Machine-learning estimates, not calculations

α-quartz SiO2, Be_Si-Cu_i pair by surrogate HSE06 => reaction energy gain for Be_Si(-2) + Cu_i(-1) → Be_Si–Cu_i(-3) -0.51 eV
wurtzite GaN, first-neighbour pair formed by a single Ta atom replacing Ga and an interstitial Co atom by ML-predicted HSE06 => binding energy (positive if they attract) (between neutral defects) 0.54 eV
zinc-blende GaAs, oxygen atom occupying an arsenic site next to an O_i interstitial by surrogate HSE06 => binding energy with pair and constituents neutral 0.8 eV
tetragonal GeO2, complex of a Mg_Ge substitution and a F atom at an interstitial site by surrogate HSE06 => binding energy of the pair in charge state -2 0.79 eV